These calculated values have been blurred a little, so none is exact

formula & symmetry & system & theory & remark & result \\
\hline
tungstenite (WS₂) & P6₃/mmc & tungsten divacancy & approximate HSE06 & v_W–v_W(-2) may not be converged & E_bind for (V_{W}–V_{W})²⁻ formed from V_{W}¹⁻ + V_{W}¹⁻ (isolated defects minus complex) 1.7 eV \\
wurtzite GaN & P63mc & Be on Ga's site next to Be on Ga's site & approximate HSE06 & - & E_bind for (Be_{Ga}–Be_{Ga})²⁻ formed from Be_{Ga}¹⁻ + Be_{Ga}¹⁻ (isolated defects minus complex) -1.23 eV \\
alpha-Al₂O₃ & R3̄c & calcium substituting for aluminum complexed with magnesium substituting for aluminum & approximate HSE06 & the host may rearrange around Ca_Al–Mg_Al(+1) & E_bind for (Ca_{Al}–Mg_{Al})¹⁺ formed from Ca_{Al}¹⁺ + Mg_{Al}⁰ (isolated defects minus complex) 1.12 eV \\
2H-WSe₂ & - & nitrogen substituting for selenium complexed with a tungsten vacancy & approximate HSE06 & - & (2-/1-) CTL above the VBM 1 eV \\
m-HfO₂ & - & nitrogen substituting for oxygen complexed with scandium substituting for hafnium & approximate HSE06 & the host may rearrange around N_O(+3) & E_bind for (N_{O}–Sc_{Hf})²⁺ formed from N_{O}³⁺ + Sc_{Hf}¹⁻ (isolated defects minus complex) 1.23 eV \\
diamond (C) & - & tin-vacancy complex & approximate HSE06 & - & E_bind for (Sn_{C}–V_{C})²⁺ formed from Sn_{C}⁰ + V_{C}²⁺ (isolated defects minus complex) 9.95 eV \\
cubic GaAs & - & antisite gallium on the arsenic sublattice complexed with an arsenic vacancy & approximate HSE06 & Ga_As–v_As can rearrange into a lower defect; v_As can rearrange into a lower defect & E_bind for (Ga_{As}–V_{As})⁰ formed from Ga_{As}¹⁻ + V_{As}¹⁺ (isolated defects minus complex) 0.5 eV \\
monoclinic HfZrO₄ & Pc & gallium substituting for hafnium complexed with magnesium substituting for hafnium, alloy in an ordered configuration & approximate HSE06 & the host may rearrange around Ga_Hf–Mg_Hf(-1); the host may rearrange around Mg_Hf(0) & E_bind for (Ga_{Hf}–Mg_{Hf})¹⁻ formed from Ga_{Hf}¹⁻ + Mg_{Hf}⁰ (isolated defects minus complex) 0.79 eV \\